Ba2S3 in P21/c; ML-r2SCAN; formation energy: -1.94 eV/atom
Y2ScZn3 in P4/mmm; ML-r2SCAN; formation energy: -0.38 eV/atom
Be3Co2In in P4/mmm; ML-r2SCAN; formation energy: -0.07 eV/atom
HfCoSi in Pnma; ML-r2SCAN; formation energy: -0.82 eV/atom
KUOS2 in P21/m; ML-r2SCAN+rVV10; formation energy: -2.18 eV/atom
Ti2RhPtC in P4/mmm; ML-r2SCAN; formation energy: -0.75 eV/atom
MgAl2VO6 in P1; ML-r2SCAN+U+rVV10; formation energy: -3.06 eV/atom
K6Na3Al3Ag6As8 in Pnna; ML-r2SCAN+rVV10; formation energy: -0.49 eV/atom
Ra2GdAg5Se6 in C2/m; ML-r2SCAN; formation energy: -1.16 eV/atom
HgInUBr6 in P-31c; ML-r2SCAN+U+rVV10; formation energy: -1.10 eV/atom
MnV11N6H2 in P1; ML-r2SCAN; formation energy: -0.90 eV/atom
CaLa4N4 in I4/m; ML-r2SCAN; formation energy: -1.30 eV/atom
CuCSeO3Br3 in R-3; ML-r2SCAN+rVV10; formation energy: -0.49 eV/atom
PbSnMn2 in Fd-3m; ML-r2SCAN+rVV10; formation energy: 0.08 eV/atom
HfTa3Al3Co3Ir3 in P3m1; ML-r2SCAN; formation energy: -0.67 eV/atom
Mn2Ir4Au3 in I-4; ML-r2SCAN; formation energy: -0.06 eV/atom